Learned estimates of DFT results for materials that may not exist (not first-principles results)

ML-r²SCAN+rVV10 gives LaMgGeCl (R-3m) a m<sub>h</sub>* (ab plane) of 1.32 m0.
ML-r²SCAN gives Y<sub>2</sub>PtGe<sub>6</sub> (Cmce) an ω<sub>p</sub>,max of 4.66 eV.